Estimates for ideal, clean interfaces

tantalum disilicide (0001)/indium arsenide (111)A junction by ML-r2SCAN+rVV10 (remark: this method failed a lab check: work of separation) -> work of separation per unit area 1.7 J/m2
BaPd(010)/HgCdTe2(001) [zincblende (100)] junction by ML-r2SCAN+rVV10 (remark: this method failed a lab check: work of separation) -> work of separation per unit area 1.47 J/m2